Predictions of a model fitted to DFT for materials that may not exist (not first-principles results):

* Mn4Nb2O9 in No. 165: ML-r²SCAN+U, with HSE06's ε∞ static dielectric constant ε0 18.4
* SrCaHf2O6 in No. 63: ML-r²SCAN static dielectric constant ε0 33.0
* ordered In0.75Al1.25O3 in No. 230: ML-HSE06+D3 static dielectric constant ε0 13.7
* Y2LuSiBO7 in No. 99: ML-HSE static dielectric constant ε0 14.3
* Li5VO4F2 in No. 38: ML-r²SCAN static dielectric constant ε0 6.06
* Mg15PtTi16O48 in No. 1: ML-r²SCAN static dielectric constant ε0 23.9
* Sr3SiO5 in P4/ncc: ML-r²SCAN static dielectric constant ε0 13.8
* NaCu2WSe4 in No. 40: ML-r²SCAN static dielectric constant ε0 8.4
* Hf3GeO8 in No. 3: ML-HSE static dielectric constant ε0 19.8
* TiTaVO6 in No. 156: ML-r²SCAN+U, with HSE06's ε∞ static dielectric constant ε0 51.0
* Sn2P2S6 in P21/c: ML-r²SCAN static dielectric constant ε0 36.7
* MgSn4Te5 in I4/m: ML-r²SCAN and r²SCAN+rVV10 static dielectric constant ε0 188
* CaCO3 in R-3: ML-r²SCAN, with HSE06's ε∞ static dielectric constant ε0 7.5
* Rb3NbTe2Se2 in Pnma: ML-r²SCAN and r²SCAN+rVV10 static dielectric constant ε0 7.1
* Cd2Co2O5 in No. 14: ML-r²SCAN static dielectric constant ε0 19.8
* Na4AlSi7ON11 in No. 1: ML-r²SCAN static dielectric constant ε0 8.7
* LaScB2N4 in No. 40: ML-r²SCAN static dielectric constant ε0 18.5
* SrHgO2 in No. 166: ML-r²SCAN static dielectric constant ε0 6.7
* Ca3Hf2Se7 in No. 139: ML-r²SCAN and r²SCAN+rVV10 static dielectric constant ε0 45.1
* SnTa2O6 in Pc: ML-r²SCAN static dielectric constant ε0 56.4
* KZnInSe3 in Immm: ML-r²SCAN and PBEsol+U static dielectric constant ε0 14.8
* Ca7Lu2MgCr6S20 in No. 166: ML-r²SCAN and HSE06 static dielectric constant ε0 12.5
* cesium dibromoiodide in No. 166: ML-r²SCAN and r²SCAN+rVV10 static dielectric constant ε0 7.5
* RbLiAl8V2O18 in P-3m1: ML-r²SCAN static dielectric constant ε0 7.7
* NdY2O4Cl in No. 123: ML-r²SCAN static dielectric constant ε0 16.3
* BaMg3MnF10 in No. 2: ML-r²SCAN and HSE06 static dielectric constant ε0 8.9
* Sc2Cr2In2O9 in No. 165: ML-r²SCAN static dielectric constant ε0 15.5
* Y2SnTe4 in No. 166: ML-r²SCAN and r²SCAN+rVV10 static dielectric constant ε0 31.3
* Ca17Tl2PtS17 in No. 139: ML-r²SCAN and r²SCAN+rVV10 static dielectric constant ε0 16.2
* Ta2Co2InSb in No. 2: ML-r²SCAN and r²SCAN+rVV10 static dielectric constant ε0 33.2
* Sr6Tl2Al4O15 in No. 13: ML-r²SCAN static dielectric constant ε0 17.1
* CaPbTe2 in P4/nmm: ML-r²SCAN static dielectric constant ε0 63.1